Approximate values from a learned model for possibly hypothetical materials:

Compound	Space group	Method	Sunlight absorbed by an opaque piece [%]
Mg1 Pd6 Sn2	P6̄2m, No. 189	ML-r2SCAN	36.4
Au1 Sb1	Pm3̄m, No. 221	ML-r2SCAN	20.1
Co1 Mn1 Nb2	P4mm, No. 99	ML-r2SCAN	38.9
Ag5 Ru1	F4̄3m, No. 216	ML-r2SCAN	29.7
Ga2 La3 Zn1	P3̄m1, No. 164	ML-r2SCAN	39.1
LuIrP	Pnma	ML-r2SCAN	54.6
Be1 Re1 Ti2	Amm2, No. 38	ML-r2SCAN	40.5
Sc6PtSb2	P-62m	ML-r2SCAN	51.8
Ag4 Au9 Ca2 Mg5 Zn6	P4/mbm, No. 127	ML-r2SCAN	19.6
Cu6 W1	C2/m, No. 12	ML-r2SCAN	35.5
Au2 Bi1 Rh5	I4/mmm, No. 139	ML-r2SCAN	29.3
Nb4 S1 V1	Pmmm, No. 47	ML-r2SCAN	37.2
Ge1 Mn1 Ti1	Imma, No. 74	ML-r2SCAN	45.1
TiFeNi2Ir2Al2	P-4m2	ML-r2SCAN	45.9
Ba1 O6 Pt1 Sb1	P312, No. 149	ML-r2SCAN	84.6
Ag9 Ga1 In2	P4/mmm, No. 123	ML-r2SCAN	15.2
Ho6 Mo2 Sn1	Immm, No. 71	ML-r2SCAN	43.6
Zn2Ge	Imm2	ML-r2SCAN	35.1
Ca1 Cl2 Ga2 Pd3 Pt4 Sb3	P4̄m2, No. 115	ML-r2SCAN	49.0
Ge4 Rh4 Sr3	I4̄c2, No. 120	ML-r2SCAN	47.0
Au3 Li2	P4/m, No. 83	ML-r2SCAN	25.5
In1 Sc2 Se1	Cmcm, No. 63	ML-r2SCAN+rVV10	51.0
Co1 La4 Pd1	P2₁/m, No. 11	ML-r2SCAN	38.4
Li1 N1 Zr2	Cmcm, No. 63	ML-r2SCAN	46.9
CaSnBi	Cmcm	ML-r2SCAN+rVV10	28.8
Y4Si4Ru2Pt5Rh5	R3m	ML-r2SCAN	42.9
Mg3 P1 Pd4	P4/mmm, No. 123	ML-r2SCAN	36.0
Au1 Ge2 Pd1	P3̄m1, No. 164	ML-r2SCAN	26.9
CaMo2Ga2C	P4/mmm	ML-r2SCAN	46.1
Ba3 In2 Sn3	Cmcm, No. 63	ML-r2SCAN	48.7
La8 P1 S3 Te4	R3̄m, No. 166	ML-r2SCAN+rVV10	54.5
As1 In1 Nb2	P4/mbm, No. 127	ML-r2SCAN	45.4